Neural-network predictions for materials that may not exist.

[ML-r2SCAN] niobium silver nitride (Nb3Ag3N) [#227]: mean linear thermal expansion at 300 K = 9.9 ppm/K
[ML-r²SCAN, quasi-harmonic to first order] SrCo2P2 [P4/nmm]: mean linear thermal expansion at 300 K by r2SCAN = 14.0 10⁻⁶/K
[ML-r²SCAN+rVV10] strontium calcium manganese telluride (Sr2CaMn3Te6) [#1]: mean linear thermal expansion at 300 K = 13.7 ppm/K
[ML-r2SCAN] BaCr2P2 [I4/mmm]: mean linear thermal expansion at 300 K = 13.9 ppm/K
[ML-r²SCAN, quasi-harmonic to first order] lanthanum gallium arsenide (LaGa2As3) [#71]: mean linear thermal expansion at 300 K by r2SCAN = 14.2 10⁻⁶/K
[ML-r²SCAN, quasi-harmonic to first order] Pr2Hf4AlMoC5 [#99]: mean linear thermal expansion at 300 K by r2SCAN = 6.1 10⁻⁶/K
[ML-r2SCAN] ordered MnSi0.25Ge0.75 [#46]: mean linear thermal expansion at 300 K = 17.9 ppm/K
[ML-r²SCAN, quasi-harmonic to first order] LiAl3As6N2 [#147]: mean linear thermal expansion at 300 K by r2SCAN = 8.6 10⁻⁶/K
[ML-r²SCAN, quasi-harmonic to first order] Bi3AlO6 [Cmc21]: mean linear thermal expansion at 300 K by r2SCAN = 12.8 10⁻⁶/K
[ML-r²SCAN, quasi-harmonic to first order] Ge4SiN3 [P63/mmc]: mean linear thermal expansion at 300 K by r2SCAN = 6.4 10⁻⁶/K
[ML-r²SCAN, quasi-harmonic to first order] Bi7HgO4Sb4 [#123]: mean linear thermal expansion at 300 K by r2SCAN = 16.7 10⁻⁶/K
[ML-r²SCAN, quasi-harmonic to first order] La10Co7Re7Sn7Rh2 [#119]: mean linear thermal expansion at 300 K by r2SCAN = 8.7 10⁻⁶/K
[ML-r2SCAN] RhTe [Fm-3m]: mean linear thermal expansion at 300 K = 13.6 ppm/K
[ML-r²SCAN, quasi-harmonic to first order] Ag8Si [I4/mmm]: mean linear thermal expansion at 300 K by r2SCAN = 21.8 10⁻⁶/K
[ML-r2SCAN] Zr4Cu3Pt9 intermetallic [#4]: mean linear thermal expansion at 300 K = 9.5 ppm/K
[ML-r²SCAN, quasi-harmonic to first order] Sr8AsN4 [C2/m]: mean linear thermal expansion at 300 K by r2SCAN = 12.5 10⁻⁶/K
[ML-r²SCAN, quasi-harmonic to first order] La2NiRh4B4 [Fmmm]: mean linear thermal expansion at 300 K by r2SCAN = 8.1 10⁻⁶/K
[ML-r²SCAN+rVV10, quasi-harmonic to first order] magnesium cadmium tin arsenide (MgCdSn2As4) [#82]: mean linear thermal expansion at 300 K by r2SCAN = 4.7 10⁻⁶/K
[ML-r²SCAN, quasi-harmonic to first order] neodymium chromium nickel phosphide (NdCr4NiP5) [#12]: mean linear thermal expansion at 300 K by r2SCAN = 11.7 10⁻⁶/K
[ML-r2SCAN] Y3O2 [P4/mbm]: mean linear thermal expansion at 300 K = 9.4 ppm/K
[ML-r²SCAN, quasi-harmonic to first order] cesium lanthanum niobium oxide (Cs3LaNb2O8) [#164]: mean linear thermal expansion at 300 K by r2SCAN = 14.9 10⁻⁶/K
[ML-r²SCAN+rVV10] ordered In0.25Ga0.75Sb [#215]: mean linear thermal expansion at 300 K = 6.5 ppm/K
[ML-r2SCAN] C7H9N3S [P21/c]: mean linear thermal expansion at 300 K = 24.3 ppm/K
[ML-r²SCAN, quasi-harmonic to first order] ZrIn2Zn intermetallic [#123]: mean linear thermal expansion at 300 K by r2SCAN = 14.2 10⁻⁶/K